Estimates, from a fitted model

Columns: ML-estimated Debye temperature Θ_D [K]; ML-estimated Young's modulus [gigapascals]
S2Ga3: 310, 72
ScRuAu (P6$_3$/mmc, hexagonal): 260, 164
Cu$_2$FZr$_4$: 280, 134
LaFeAs: 270, 100
CdRu2As2: 280, 143
Ni5RuTb: 370, 192
Au$_{0.94}$CrFe$_{1.06}$Ga: 230, 105
BaZr$_2$Al$_9$: 440, 138
BaHg2As2: 180, 61
Sm4In5S13: 270, 78
YOs$_3$Si$_2$: 370, 268
CoN$_{0.25}$P$_{0.75}$: 540, 271
Ba$_{1.75}$Ca$_{0.25}$As (I4/mmm, tetragonal): 170, 42.2
Lu8La4P9: 270, 116
Pb$_{0.7}$Sn$_{0.28}$Se$_{0.72}$Te$_{0.3}$: 180, 63
CaSrPF: 360, 76
Mg$_{0.9}$Sn$_{0.1}$O: 760, 248
HfAlIr (Pnma): 260, 151
LuHgCu4: 250, 125
TaPtBi$_{0.25}$Sn$_{0.75}$: 210, 142
AgGaTe1.25S0.75: 200, 49.5
PbS$_2$Br: 160, 31.2
LuP6Si6: 460, 125
InCo$_3$: 290, 129
TaNiGe: 340, 219
CaNbSi3: 510, 191
YTlAu$_2$: 150, 60
Mo5P1.7B1.3: 480, 339
CeAl$_2$Ge$_2$: 290, 96
Li$_{0.88}$Nb$_3$O$_{0.19}$N$_{3.81}$: 550, 365
NbSbSe$_4$: 190, 44.6
GaGdPt: 210, 98